# Predictions of a model fitted to DFT for materials that may not exist (not first-principles results)

We ran ML-r2SCAN+rVV10 on an In2 O1 Te2(010) slab (space group C2/c, #15) (from the bulk band edges) and found that its ionisation energy is 5.56 eV.

When the (10-1) surface of LaTaO4 (space group P2/c) (from the bulk band edges) is calculated with ML-DFT-HSE06, the ionisation energy is 7.77 eV.

We ran ML-DFT-r2SCAN on the (001) surface of La3YN4 (space group P2/c) (from the bulk band edges) and found that its ionisation energy is 2.69 eV.

When the (111) surface of LaYGa2O6 (space group C2/c) (from the bulk band edges) is calculated with ML-DFT-HSE06, the ionisation energy is 7.10 eV.

When a Cs1 H1 O5 Si2(110) slab (space group Pnma, #62) (from the bulk band edges) is calculated with ML-DFT-r2SCAN, the ionisation energy is 6.72 eV.

We ran ML-DFT-HSE06 on an O2 Sr1 Zn1(011) slab (space group Cmcm, #63) (from the bulk band edges) and found that its ionisation energy is 5.32 eV.

When the (100) surface of DyBi2O4Cl (space group P4/mmm) (from the bulk band edges) is calculated with ML-DFT-r2SCAN (remark: 4f levels left out), the ionisation energy is 5.91 eV.

When a Hg1 O3 Ti1(101̄) slab (space group P2₁/c, #14) (from the bulk band edges) is calculated with ML-DFT-HSE06, the ionisation energy is 7.65 eV.

When an Ag2 Hf1 O3(101) slab (space group I4₁/a, #88) (from the bulk band edges) is calculated with ML-DFT-HSE06, the ionisation energy is 6.26 eV.

We ran ML-DFT-r2SCAN on a F6 Fe1 Fr1 Ni1(001) slab (space group Imma, #74) (from the bulk band edges) and found that its ionisation energy is 6.17 eV.

We ran ML-DFT-r2SCAN on a Ba2 K1 N4 Re1(100) slab (space group P2₁/m, #11) (from the bulk band edges) and found that its ionisation energy is 2.68 eV.

We ran ML-DFT-HSE06 on a Ba1 Se2(111̄) slab (space group C2/c, #15) (from the bulk band edges) and found that its ionisation energy is 5.00 eV.

We ran ML-DFT-r2SCAN on a S4 Tm1 V1(101) slab (space group I4₁/amd, #141) (from the bulk band edges) (remark: 4f levels left out) and found that its ionisation energy is 5.96 eV.

We ran ML-DFT-HSE06 on the (100) surface of CrHfTiO7 (space group C2) (from the bulk band edges) and found that its ionisation energy is 8.84 eV.

We ran ML-DFT-r2SCAN on the (21-31) surface of Sr3GaN3 (space group R3m) (from the bulk band edges) and found that its ionisation energy is 2.49 eV.

We ran ML-DFT-HSE06 on a eulytite-type Bi₄Ge₃O₁₂(111) slab (from the bulk band edges) and found that its ionisation energy is 7.20 eV.